Surrogate-model predictions

Compound  Functional  Remark  Work of separation [J/m²]
Pb (111)/TaN (10$\bar{1}$0) (P$\bar{6}$2m) junction  ML-predicted r²SCAN+rVV10  -  2.29
TiSi$_{2}$ (001) (Fddd)/Ru (10$\bar{1}$1) junction  ML-predicted r²SCAN+rVV10  -  5.48
ZrTe (10$\bar{1}$0)/TaN (10$\bar{1}$1) (P$\bar{6}$2m) junction  ML-predicted r²SCAN+rVV10  -  0.81
Ta$_{3}$Al$_{2}$C (100)/MgCu$_{2}$ (110) junction  ML-predicted r²SCAN+rVV10  -  3.63
DyH$_{2}$ (110)/NdAlO$_{3}$ (10$\bar{1}$1) junction  ML-predicted r²SCAN+rVV10  this method failed a lab check: work of separation  1.43
Pd$_{2}$Si (11$\bar{2}$1)/FePt (101) junction  ML-predicted r²SCAN+rVV10  -  3.38
Ag (100)/InS (100) junction  ML-predicted r²SCAN+rVV10  this method failed a lab check: work of separation  0.74
Ti$_{2}$GaN (10$\bar{1}$0)/InSb (110) junction  ML-predicted r²SCAN+rVV10  this method failed a lab check: work of separation  1.05